Surrogate-model predictions

With ML-predicted r²SCAN+rVV10, we obtain for C2/m AlNbO4(001) on Pnma SrV2O6(100) a work of interfacial separation of 0.5 J/m2.
With ML-predicted r²SCAN+rVV10, we obtain for Nb(110) on Si2N2O(110) (sinoite structure) (remark: this method failed its lab check) a work of separation (WoS) of 2.56 J/m2.
Calculations on Pt(111) on HfN(001) (rock salt structure) with ML-predicted r²SCAN+rVV10 (remark: this method has passed no lab check, and failed one on pairs that react) yield a work of separation (WoS) of 4.55 J/m2.
With ML-predicted r²SCAN+rVV10, we obtain for rhombohedral MgCN₂(01-12) with a monoclinic Co₂Al₉(011) overlayer (remark: this method failed a lab check: work of separation) a work of interfacial separation of 0.8 J/m2.
With ML-predicted r²SCAN+rVV10, we obtain for tetragonal BaAu₂O₄(110) with a hexagonal WB₂(0001) overlayer (remark: this method failed a lab check: work of separation) a work of interfacial separation of 3.94 J/m2.
With ML-predicted r²SCAN+rVV10, we obtain for cubic InAs(100) with a cubic SnF₃(100) overlayer a work of interfacial separation of 0.61 J/m2.
With ML-predicted r²SCAN+rVV10, we obtain for tetragonal TlInSe₂(100) with a hexagonal TiB₂(10-12) overlayer (remark: this method failed a lab check: work of separation) a work of interfacial separation of 1.86 J/m2.
Calculations on rhombohedral AlF₃(11-20) with a fcc Al(111) overlayer with ML-predicted r²SCAN+rVV10 (remark: this method failed a lab check: work of separation) yield a work of interfacial separation of 0.27 J/m2.
With ML-predicted r²SCAN+rVV10, we obtain for HfO₂(011) [Pbca] with a loellingite FeAs₂(010) overlayer a work of interfacial separation of 0.67 J/m2.
With ML-predicted r²SCAN+rVV10, we obtain for TaN(10-10) [P-62m] with a Heusler Co₂MnSn(110) overlayer a work of interfacial separation of 3.52 J/m2.
Calculations on a Ce(001) coating on δ-MoN-type MoN(0001) with ML-predicted r²SCAN+rVV10 (remark: this method has passed no lab check, and failed one on pairs that react) yield a work of separation (WoS) of 4.18 J/m2.
Calculations on cubic NaF(100) with a cubic SrSe(100) overlayer with ML-predicted r²SCAN+rVV10 yield a work of interfacial separation of 0.49 J/m2.